Estimates from a network trained on simulations for possibly hypothetical materials (not first-principles results)

- AgMg2ScS4 (space group P2/m), S_Mg defect: ML-HSE06 hybrid DFT (remark: further charges may be stable) transition level above valence band (0/-1) 0.83 eV
- Ti6AuC4 (space group Cmcm): ML-HSE06 hybrid DFT estimated band gap 0.00 eV
- KScTi2Te3Se6 (space group P-1): ML-HSE06 hybrid DFT estimated band gap 0.78 eV
- Ag2HgICl3 (space group C2): ML-r2SCAN+rVV10 hole mass 1.70 m_e
- YZr4Ru5 (space group P4/mmm), (103) surface: ML-r2SCAN meta-GGA surface energy 2.30 J/m²
- La2GeO4Se (space group Pbcm), (110) surface: ML-r2SCAN meta-GGA surface energy 0.83 J/m²
- MgAg(110) (Pm-3m)/ZnWO4(010) (P2/c) contact, fit 4: ML-r2SCAN+rVV10 with HSE06 band edges (remark: this method failed a lab check) electron barrier 0.26 eV
- MgZn2O3 (space group P3m1), (11-20) surface: ML-r2SCAN meta-GGA ionization energy 5.81 eV
- Ti5P2 (space group P3221): ML-r2SCAN+rVV10 estimated band gap 0.00 eV
- a-YAsTeS (atomic ratio Y:As:Te:S = 30:18:24:28): ML-r2SCAN meta-GGA (remark: a learned potential made the glass) static dielectric constant 20.8
- P63/mmc Sm(0001) on F-43m AgI(100): ML-r2SCAN+rVV10 with HSE06 band edges (remark: this method failed a lab check; 4f levels left out) electron barrier 0.56 eV
- Sr2NI(10-11) (R-3m)/CaCrO4(110) (I41/amd): ML-r2SCAN+rVV10 (remark: this method failed a lab check) work of separation 0.63 J/m²
- a-Zr12.1Ga11.4P10.1O66.4: ML-r2SCAN+rVV10 (remark: a learned potential made the glass) formation energy -2.79 eV/atom
- a-Ti14.7Al9.8Hf5.6Si4.9O65: ML-r2SCAN with HSE06's shift (remark: a learned potential made the glass; this method failed a lab check) estimated Tauc gap 4.29 eV
- β-Al0.5In0.25Ga1.25O3/β-Ga1.5Al0.5O3 heterojunction grown on β-Al0.25Ga1.75O3(010): an ML model of a dielectric-dependent hybrid + spin-orbit coupling (remark: this method failed a lab check) electron barrier from the first layer into the second 0.28 eV
- NiAl(110)/single-layer arsenene: ML-r2SCAN+rVV10 with HSE06 band edges (remark: this method failed a lab check) electron barrier 0.66 eV
- Na8ScCo3AuO11 (space group P21): ML-r2SCAN meta-GGA bulk modulus 72 GPa
- PtPb4/Si(110), with Ba segregation: ML-r2SCAN with HSE06 band edges (remark: this method failed a lab check) electron barrier 0.64 eV
- ZnBeGe2N4 (space group I-4), Sc_Zn defect: ML-DD-RSH-CAM (remark: further charges may be stable) transition level above valence band (0/-1) 4.38 eV
- Ga2Mo3O12 (space group P213): ML-r2SCAN meta-GGA electron effective mass 16.5 electron masses
- CdBeSi2O6 (space group C2/c), Be vacancy: ML-HSE06 hybrid DFT (remark: further charges may be stable) transition level above valence band (+1/0) 1.02 eV
- Zn2Sn2As3P (space group C2), Ag on Sn's site: ML-DD-RSH-CAM (remark: further charges may be stable) transition level above valence band (+1/0) 0.08 eV
- monolayer phosphorene on Cd(10-10): ML-r2SCAN+rVV10 unrelaxed work of separation 0.51 J/m²
- SiGe(110) (F-43m)/Mo3Ga(110) (Pm-3n): ML-r2SCAN+rVV10 (remark: this method failed a lab check) work of separation 4.22 J/m²
- Xe(110) (Fm-3m)/Bi2MgO6(110) (P42/mnm) heterointerface: ML-r2SCAN+rVV10 with HSE06 band edges valence offset (film less substrate) -0.07 eV
- Pd3P/Si(111): ML-r2SCAN with HSE06 band edges (remark: this method failed a lab check) electron barrier 0.59 eV
- Sr3AlF9 (space group Pnma), V_F defect: ML-DD-RSH-CAM (remark: further charges may be stable) transition level above valence band (0/-1) 9.34 eV
- CuTe3 bilayer: ML-r2SCAN+rVV10 (remark: this method failed a lab check) work of separation 0.451 J/m²
- Hf3Cu4Sn4 (space group P-43m), (110) face: ML-r2SCAN meta-GGA surface energy 1.57 J/m²
- Sc3Zn4InO4 (space group P4/mmm), (112) face: ML-r2SCAN meta-GGA surface energy 0.79 J/m²
- GaAs/AlSb0.3125P0.6875 heterojunction grown on Ge(110): ML-HSE06 + spin-orbit coupling (remark: this method failed a lab check) hole barrier from the first layer into the second 0.20 eV
- In0.75Ga0.25As0.6875P0.3125/Ge0.03125Si0.96875 heterojunction grown on InP(001): ML-HSE06 + spin-orbit coupling (remark: this method failed a lab check) hole barrier from the first layer into the second -0.13 eV